Approximate values from a learned model:

ML-r2SCAN+rVV10 gives the ScPS4 homobilayer (remark: this method failed a lab check) a work of separation of 0.229 J m-2.
ML-r²SCAN gives Hf7Zr24Sc3Ag2Pd (Pmmn) a plasma frequency ω_p of 2.35 eV.
ML-r²SCAN predicts that MgCdAs4 (P4) (at a temperature of 300 K) has an isotopically pure lattice thermal conductivity of 3.9 W m-1 K-1.
ML-r²SCAN gives KNa2Ag3P2 (R-3m) (at a temperature of 300 K) an isotopically pure lattice thermal conductivity of 1.30 W m-1 K-1.
ML-r2SCAN with HSE06 band edges predicts that F on O's site in Al11O15N (P1) (remark: further charges may be stable) has a (0/+) charge transition level above the VBM of 5.64 eV.
ML-RPBE gives the Pd2Rh(103) surface (I4/mmm) an adsorption energy of CO calculated with the RPBE functional of -1.70 eV.
ML-r²SCAN gives the CaPt6Zn(112) surface (P4/mmm) a surface energy of 1.40 J m-2.
ML-r²SCAN predicts that indium phosphide (110) contacted by YGa has a γ_int of -1.00 J m-2.
ML-r2SCAN+rVV10 with HSE06 band edges gives LaPt2(111) on a lanthanum fluorosulfide (001) substrate (remark: this method failed a lab check) a φ_Bn of -0.21 eV.
ML-r²SCAN predicts that a neutral Pt-site vacancy in CaPt2Ag10 (Fmmm) (at the Pt-rich extreme) has a defect formation energy of 1.12 eV.
ML-r²SCAN predicts that Sr2O(SeO4) (P21/c) has a heat of formation of -2.12 eV per atom.
ML-r²SCAN predicts that the DyTi2Ta3N6(21-30) surface (P63/mcm) has an E_vac − E_F of 3.30 eV.
ML-r2SCAN+rVV10 with HSE06 band edges predicts that magnesium silicide (111) deposited on KInTe2(211) has an E_v(Mg2Si) - E_v(KInTe2) of 1.19 eV.
ML-r2SCAN with hybrid band edges gives the SiGe–a-Hf0.7Al0.3O1.85 interface (remark: a learned potential made the glass; this method failed a lab check) an electron barrier height of 2.14 eV.
ML-HSE06 on a learned potential's paths gives Ag migration by the vacancy mechanism in Ag3AsS4 (I-42m) (charge: 1, path: the easiest) a barrier height for migration of 0.35 eV.
ML-r2SCAN+rVV10 gives the SrTiC2(100) surface (Pnma) an E_vac − E_F of 2.65 eV.